Estimates for ideal, clean interfaces

Calculations on Pnma SrNbO3(100) on P4/mmm CoPt(100) with estimated r²SCAN+rVV10 yield a work of separation of 2.92 J/m².
With estimated r²SCAN+rVV10, we obtain for Ni (001) in contact with LaPO4 (001) (remark: this method failed a lab check: a work of adhesion's change between two substrates) a work of separation of 1.14 J/m².
Calculations on Fm-3m Pb(111) on P-3m1 Ti2O(01-11) with estimated r²SCAN+rVV10 yield a work of separation of 1.73 J/m².
Calculations on Nd (0001)/SrPd2 (111) with estimated r²SCAN+rVV10 yield a work of separation of 1.92 J/m².
Calculations on In (110)/MgWO4 (010) with estimated r²SCAN+rVV10 (remark: this method failed a lab check: work of separation) yield a work of separation of 0.31 J/m².
With estimated r²SCAN+rVV10, we obtain for Cu3Au(111) on LaOCl(001) (matlockite structure) (remark: this method failed a lab check: a work of adhesion's change between two substrates) a work of separation of 0.48 J/m².
With estimated r²SCAN+rVV10, we obtain for R-3m KLaTe2(01-12) on Pnma SrCaSi(001) a work of separation of 0.7 J/m².
Calculations on LaH2 (111)/LaOS (110) with estimated r²SCAN+rVV10 (remark: this method failed a lab check: work of separation) yield a work of separation of 2.07 J/m².
With estimated r²SCAN+rVV10, we obtain for P-3m1 BaMg2As2(0001) on R-3 MgTiO3(0001) a work of separation of 1.24 J/m².
Calculations on Si (100)/RbCaF3 (100) with estimated r²SCAN+rVV10 yield a work of separation of 0.58 J/m².
With estimated r²SCAN+rVV10, we obtain for RbI (100)/K2PdCl4 (001) a work of separation of 0.28 J/m².
Calculations on Cs (100)/V8N (110) with estimated r²SCAN+rVV10 yield a work of separation of 0.85 J/m².